Estimated by a model fitted to DFT

Fe3Al2Si4(010)/cubic CdS(110) interface / ML-estimated r²SCAN+rVV10 (remark: this method failed a lab check: work of separation) / work of separation 1.66 J/m²
I-42m Cu2ZnSiTe4(001) on P4/nmm LaOF(100) / ML-estimated r²SCAN+rVV10 / work of separation 0.8 J/m²
Pm-3n V3Ge(110) on P-43m Cu3NbS4(110) / ML-estimated r²SCAN+rVV10 (remark: this method failed a lab check: work of separation) / work of separation 3.09 J/m²
PdTe2(0001)/Y2Si2O7(110) interface / ML-estimated r²SCAN+rVV10 (remark: this method failed a lab check: work of separation) / work of separation 0.43 J/m²
Nb(100)/ThIr5(10-10) interface / ML-estimated r²SCAN+rVV10 / work of separation 5.73 J/m²
GaSb(100)/TlCl(100) interface / ML-estimated r²SCAN+rVV10 / work of separation 0.3 J/m²
CdBr2(0001) [4H polytype]/Ca3GeO(110) interface / ML-estimated r²SCAN+rVV10 / work of separation 0.57 J/m²
Nb(100)/Nb5Te4(110) interface / ML-estimated r²SCAN+rVV10 / work of separation 2.1 J/m²
Ga4GeO8(001)/Cu2SiS3(010) interface / ML-estimated r²SCAN+rVV10 / work of separation 0.94 J/m²
TbMg(110)/SnSe(010) [Cmcm] interface / ML-estimated r²SCAN+rVV10 (remark: this method failed a lab check: work of separation) / work of separation 1.56 J/m²
Pd(100)/Nb2GaC(0001) interface / ML-estimated r²SCAN+rVV10 / work of separation 5.64 J/m²
P63/mmc Pt2B(0001) on Pbcn BiVO4(001) / ML-estimated r²SCAN+rVV10 (remark: this method failed a lab check: work of separation) / work of separation 1.26 J/m²
Cmcm Pd3S(001) on Fd-3m ZrW2(100) / ML-estimated r²SCAN+rVV10 / work of separation 4.67 J/m²
InS(010)/K2S(111) interface / ML-estimated r²SCAN+rVV10 / work of separation 0.31 J/m²
Pt(111)/Y4C5(110) interface / ML-estimated r²SCAN+rVV10 / work of separation 3.57 J/m²
Pd4S(110)/Ta3N5(001) interface / ML-estimated r²SCAN+rVV10 (remark: this method failed a lab check: work of separation) / work of separation 2.35 J/m²
Pbcn CaNb2O6(100) on Fm-3m Rb2Te(111) / ML-estimated r²SCAN+rVV10 / work of separation 1.02 J/m²
YGe3(010)/ZnGa2Se4(100) interface / ML-estimated r²SCAN+rVV10 (remark: this method failed a lab check: work of separation) / work of separation 1.64 J/m²
Sn(100)/TaAs(001) interface / ML-estimated r²SCAN+rVV10 / work of separation 3.1 J/m²
NiAs(10-10)/CoAl(100) interface / ML-estimated r²SCAN+rVV10 / work of separation 3.7 J/m²
Fm-3m Co2FeAl(110) on P-6m2 NbN(10-12) / ML-estimated r²SCAN+rVV10 / work of separation 3.9 J/m²
Al(111) on a wolframite-structured MgWO4(−111) substrate / ML-estimated r²SCAN+rVV10 (remark: this method failed a lab check: a work of adhesion's change between two substrates) / work of separation 0.9 J/m²
Mo2B(001)/NaBr(100) interface / ML-estimated r²SCAN+rVV10 (remark: this method failed a lab check: work of separation) / work of separation 0.58 J/m²
Ag(100)/Ca(100) interface / ML-estimated r²SCAN+rVV10 / work of separation 1.65 J/m²